ML-r²SCAN+rVV10 predicts that Ca2HgTe3 (space group Cmcm) has an effective mass of a hole (m*_h) of 0.6 mₑ.

ML-r2SCAN meta-GGA gives Ba8Na2Ta2Sb6Se2O33 (space group P-1) an effective mass of a hole (m*_h) of 6 mₑ.

ML-r²SCAN+rVV10 predicts that Tl6CdBr4Cl4 (space group R3m) has an effective mass of a hole (m*_h) of 1.1 mₑ.

ML-r²SCAN+U predicts that V2Cr2OF11 (space group P1) has an effective mass of a hole (m*_h) of 15 mₑ.

ML-r²SCAN+rVV10 gives Mg6TiCd4Ag2Se13 (space group P-1) an effective mass of a hole (m*_h) of 1.5 mₑ.

ML-r²SCAN+U gives Ni2O3 (space group C2/m) an effective mass of a hole (m*_h) of 2.4 mₑ.

ML-r2SCAN meta-GGA predicts that Tl2Hf2O5 (space group P3c1) has an effective mass of a hole (m*_h) of 0.9 mₑ.

ML-r²SCAN+rVV10 gives NaNdSe2 (space group R-3m) an effective mass of a hole (m*_h) of 0.9 mₑ.

ML-r²SCAN+rVV10 gives C10H8Cl2CdI2N2 (space group P21/c) an effective mass of a hole (m*_h) of 3 mₑ.

ML-r2SCAN meta-GGA predicts that Cs3CeSb2O6 (space group P-3m1) has an effective mass of a hole (m*_h) of 23 mₑ.

ML-r²SCAN+rVV10 predicts that InSnSiN3 (space group Cc) has an effective mass of a hole (m*_h) of 0.8 mₑ.

ML-r²SCAN+rVV10 gives K2CeCl6 (space group C2/m) an effective mass of a hole (m*_h) of 4 mₑ.

ML-r²SCAN+rVV10 predicts that ordered CdTe0.125Se0.375S0.5 (space group P-1) has an effective mass of a hole (m*_h) of 0.8 mₑ.

ML-r2SCAN meta-GGA gives K2Ag(CO3)2 (space group C2/m) an effective mass of a hole (m*_h) of 0.7 mₑ.

ML-r²SCAN+rVV10, without spin-orbit coupling, averaged at 300 K, over all directions gives CsLaHgTe3 (space group Cmcm) a ⟨m_h*⟩ of 0.6 mₑ.

ML-r²SCAN+rVV10 gives K2RuOCI5 (space group Pnma) an effective mass of a hole (m*_h) of 1.9 mₑ.

ML-r2SCAN meta-GGA predicts that RuOF3 (space group P2_12_12_1) has an effective mass of a hole (m*_h) of 5 mₑ.

ML-r2SCAN meta-GGA gives RbSb(NO3)2 (space group C2/c) an effective mass of a hole (m*_h) of 4 mₑ.

ML-r²SCAN+rVV10 gives Mg3Al2As4 (space group P-3m1) an effective mass of a hole (m*_h) of 0.5 mₑ.

ML-r²SCAN+rVV10 gives Sr8Sn14S37 (space group Fd-3m) an effective mass of a hole (m*_h) of 4 mₑ.

ML-r²SCAN+rVV10 predicts that N2H10BCd (space group P2_12_12_1) has an effective mass of a hole (m*_h) of 2.1 mₑ.

ML-r²SCAN+U gives Ni2FePO6 (space group P1) an effective mass of a hole (m*_h) of 8 mₑ.

ML-r2SCAN meta-GGA predicts that K4Cd2PbZr (space group Amm2) has an effective mass of a hole (m*_h) of 1.3 mₑ.

ML-r²SCAN+rVV10 predicts that GeSeO (space group P21/c) has an effective mass of a hole (m*_h) of 1.7 mₑ.

ML-r²SCAN+rVV10 gives Ge20H36Cl2CuN12O8 (space group P-1) an effective mass of a hole (m*_h) of 14 mₑ.

ML-r2SCAN meta-GGA gives ordered Ba2Zn0.5Cd0.5Bi2O6 (space group C2/c) an effective mass of a hole (m*_h) of 2.1 mₑ.

ML-r2SCAN meta-GGA predicts that Y2Pd2O5 (space group P4_2/m) has an effective mass of a hole (m*_h) of 4 mₑ.

ML-r²SCAN+rVV10 predicts that Ca(NH3BH3)2(BH4)2 (space group Aea2) has an effective mass of a hole (m*_h) of 2.7 mₑ.

ML-r²SCAN+rVV10 gives C10K18Fe2N4O10 (space group P2_1) an effective mass of a hole (m*_h) of 22 mₑ.

ML-r²SCAN+rVV10 predicts that Ag3NbTe4 (space group Pmn21) has an effective mass of a hole (m*_h) of 0.7 mₑ.

ML-r2SCAN meta-GGA gives Pr4Ti2AsBrO12 (space group Cm) an effective mass of a hole (m*_h) of 4 mₑ.

ML-r²SCAN+rVV10 predicts that Rb2KTaTe4 (space group Pbca) has an effective mass of a hole (m*_h) of 1.5 mₑ.